| crystal | space group | method | remark | result |
|---|---|---|---|---|
| ZrSi/α-Ga2O3(0001) Schottky junction | - | ML-r2SCAN with HSE06 band edges | this method failed a lab check | Schottky barrier height for electrons 0.16 eV |
| Ba8Ga4O23U4 | Cmc2_1, #36 | ML-r2SCAN meta-GGA | - | hole mass 46 m_e |